Co3Zn3B [Cmc21]; ML-GGA-PBEsol; estimated bandgap 0.00 eV
C18H16Br2N4 [P2_1/c]; ML-r2SCAN+rVV10; estimated bandgap 2.83 eV
AlNbPd2 [P4/mmm]; ML-r²SCAN; estimated bandgap 0.00 eV
Sr2CoRhZn2S10 [P2_1/c]; ML-r²SCAN; estimated bandgap 0.87 eV